Approximate values: calculated results with some random noise added.

Approximate HSE06 hybrid DFT puts the CBO (In0.25Ga0.75As − GaAs) for the In0.25Ga0.75As-on-GaAs(001) heterointerface at -0.3 eV.
Question: For La on Zr's site next to Mg on Hf's site in HfZrO4 (Pc, an ordered alloy) (remark: the host may rearrange around La_Zr–Mg_Hf(0); the host may rearrange around Mg_Hf(0)), what is the binding energy of the complex (positive = bound) for neutral defects in approximate HSE06 hybrid DFT? Answer: about 1.1 eV.
For reference, the approximate r2SCAN meta-GGA average segregation energy per defect for a Ru (10-12) grain boundary with C at interstitial site 2 and substitutional S at the tight site is about -1.02 eV.
In approximate r2SCAN meta-GGA, the substitutional impurity energy on the silicon site in the bulk region of Si0.75Ge0.25, referenced to the principal interface site associated with N substituting for Ge or Si at the Si/Si0.75Ge0.25(001) interface (1.66×10¹⁴ cm⁻²) (remark: another sort of site lies lower; the alloy is an ordered stand-in; a nearly equal site gives another shift) is 0.1 eV.
